crystal	theory	remark	estimated Eg (Tauc) [eV]
melt-quenched amorphous Al0.66Ti0.2Ta0.14O1.74	ML-r²SCAN with HSE06's shift	a learned potential made the glass; this method failed a lab check	4.39
melt-quenched amorphous Hf0.72Ca0.28O1.72	ML-r²SCAN with HSE06's shift	a learned potential made the glass; this method failed a lab check	5.58